selenium hexafluoride (Pnma, orthorhombic), (111) facet | ML-r2SCAN+rVV10 | valence band maximum below the vacuum level: 10.27 eV
Sr₂AlN₂F (Pnma, orthorhombic), neutral Va_N, N-rich | ML-r2SCAN meta-GGA | ΔE_f: 4.29 eV